Q: What does ML-r2SCAN give for HfTi2W6O18 (space group Cm)?
A: The net magnetic moment μ is 0.001 μ_B/atom.

Q: What does ML-r2SCAN+rVV10 give for F1 H13 O4 S12 (space group #4)?
A: The energy difference between the first and second conduction bands is 0.02 eV.

Task: estimate the ML-r2SCAN result for Al3 Ir2 Pt1 Sc3 (space group #189).
Answer: CIE L* 76.8

Q: What does ML-r2SCAN+rVV10 give for Ge2 H1 K5 N4 (space group #130)?
A: The vibrational Helmholtz free energy at 1000 K is -290 meV/atom.

Q: What does ML-r2SCAN+rVV10 and r2SCAN give for Cu1 S7 Te1 Zn7 (space group #5)?
A: The largest squared electromechanical coupling coefficient for thickness vibration is 0.28 %.

Task: estimate the ML-r2SCAN+U result for Gd1 Li1 Mg1 O3 (space group #11).
Answer: net magnetic moment μ 0.000 μ_B/atom

Q: What does ML-r2SCAN shifted to the HSE06 gap give for Bi2 Np1 O8 Y1 (space group #5)?
A: The Δn(λ → ∞) is 0.138.

Q: What does ML-r2SCAN give for Ho5 Ir6 Ru1 (space group #71)?
A: The reflectance at the dip is 39.8 %.

Q: What does ML-r2SCAN give for B4 Be1 Ca1 O8 (space group #4) (evaluated at temperature T = 300 K)?
A: The volumetric specific heat at constant volume is 2.56 MJ/(m³ K).

Q: What does ML-r2SCAN give for Au2 Ba3 Bi7 (space group #166)?
A: The imaginary part of the interband dielectric function at 3 eV is 10.6.

Q: What does ML-r2SCAN give for TiCu3Ge3 (space group Fddd)?
A: The reflectivity at 650 nm is 60.0 %.

Q: What does ML-r2SCAN give for Al1 B1 Nb4 Si4 V3 (space group #115)?
A: The Poisson's ratio (μ) is 0.229.